None of the values below was calculated or measured; each is a machine-learned estimate of what the named method would yield. Some random noise has been added.

Estimated binding energy for Ge with substitutional Bi on the Ge site sitting right next to Zr occupying one Ge site (remark: all defects neutral) (surrogate HSE06): 1.80 eV.
For the Pt interstitial bound to the B2V cluster in Si (Fd-3m), the surrogate HSE06 interstitial trapping energy (energy before capture minus energy after, neutral charge states throughout) is 4.32 eV.
Method: surrogate HSE06; property: binding energy (neutral pair relative to its separate neutral parts, positive if bound); structure: one F atom in an interstitial position and Br on the Si sublattice on neighbouring sites in SiGe, ordered as zinc blende (the real alloy is random); value: about 2.1 eV.
With the surrogate HSE06 functional, the neutral-state binding energy for As substituting for Si and Co occupying one Si site in adjacent positions in the SiGe, ordered as zinc blende (the real alloy is random) lattice works out to 1.5 eV.
We consider the Na_i defect held at a vacant site bordered by three As in substitutional positions in silicon, for which the surrogate HSE06 interstitial detachment energy (cost of moving the added interstitial far from the cluster, all species neutral) is 2.2 eV.
Based on surrogate HSE06, the neutral-pair binding energy for Sr on the Si sublattice with a single F atom replacing Ge as its nearest neighbour in SiGe, ordered as zinc blende (the real alloy is random) is estimated at 3.42 eV.
The surrogate HSE06 result for the defect binding energy (pair and separate parts all uncharged, positive means bound) of a defect pair in SiGe with the Pt_Ge substitutional defect next to the Fe-on-Ge substitution is 0.30 eV.
In this work, the defect-pair binding energy for the nearest-neighbour pair of the Ag_i defect and Mn at an interstitial site in Ge (remark: all defects neutral) at the surrogate HSE06 level is 0.2 eV.
The surrogate HSE06 functional places the binding energy (drop in energy from two distant neutral defects to one neutral pair) for substitutional Fe on the Si site as a nearest neighbour of the Si monovacancy in SiGe at 0.6 eV.
In the case of the nearest-neighbour pair of a single Sc atom replacing Si and an interstitial Nb atom in Si (Fd-3m), the pair binding energy (energy of the isolated neutral defects minus that of the neutral pair) from surrogate HSE06 is 2.1 eV.
Modelling a pair of adjacent defects in SiGe, ordered as zinc blende (the real alloy is random) comprising a single C interstitial and the Sr_Ge substitutional defect with surrogate HSE06, one finds that the binding energy (neutral pair relative to its separate neutral parts, positive if bound) is 1.8 eV.
If surrogate HSE06 is used for a defect pair in Si with Zr substituting for Si next to substitutional Hf on the Si site (remark: all defects neutral), the resulting binding energy is about 2.4 eV.
